These calculated values have been blurred a little, so none is exact

According to approximate HSE06, substitutional Ge on the In sublattice paired with a Zn_In substitution in cubic In2O3 has a +1/0 level relative to the VBM of -0.14 eV.
According to approximate HSE06, C on O's site next to N on O's site in α-Al2O3 has a -2/-3 ionization level above the VBM of 5.36 eV.
At the approximate HSE06 level, the first-neighbour pair formed by Si occupying one Hf site and W occupying one Hf site in HfZrO4 (space group Pc) (an ordered alloy) shows a location of ε(+2/+1) above the valence band edge of 3.53 eV.
At the approximate HSE06 level, a hydrogen interstitial in tungstenite (WS2) (space group P63/mmc) shows a location of ε(+1/0) above the valence band edge of 0.97 eV.
At the approximate HSE06 level, C on S's site next to a vacancy of S in molybdenite (MoS2) (space group P63/mmc) shows a 0/-1 level relative to the VBM of 1.07 eV.
At the approximate HSE06 level, Ba substituting for Hf with the Sn-on-Hf substitution as its nearest neighbour in monoclinic HfO2 (remark: the host may rearrange around Ba_Hf–Sn_Hf(+1); a lower state of Ba_Hf–Sn_Hf(+1) may be missing; the host may rearrange around Ba_Hf–Sn_Hf(0)) shows a +1/0 thermodynamic level (from VBM) of 0.49 eV.
According to approximate HSE06, a complex of a H atom at an interstitial site and a H interstitial in fluorite CaF2 has a transition level above valence band (+2/0) of 3.77 eV.
At the approximate HSE06 level, a complex of one B atom in place of a host Si atom and one Al atom in place of a host Si atom at nearest-neighbour separation in low quartz (SiO2) (remark: the host may rearrange around Al_Si–B_Si(0)) shows an energy of the 0/-1 transition above the valence band top of 1.63 eV.
According to approximate HSE06, the Mg_Cu-Zn_Cu complex in Cu2O (space group Pn-3m) (remark: the host may rearrange around Mg_Cu–Zn_Cu(+1); the host may rearrange around Mg_Cu–Zn_Cu(0)) has a ε(+1/0) referenced to the valence band edge of 0.2 eV.
According to approximate HSE06, a Cd atom occupying an In site next to the P vacancy in zinc-blende InP (remark: at or just beyond a band edge in HSE06) has a ε(0/-1) referenced to the valence band edge of 1.17 eV.
At the approximate HSE06 level, F on O's site next to Sr on La's site in rhombohedral perovskite LaAlO3 shows an energy of the +1/0 transition above the valence band top of -0.05 eV.
According to approximate HSE06, a nearest-neighbor pair of a vacant C site and a P_C substitution in 4H-SiC has a +3/+2 level, VBM-referenced of 1.17 eV.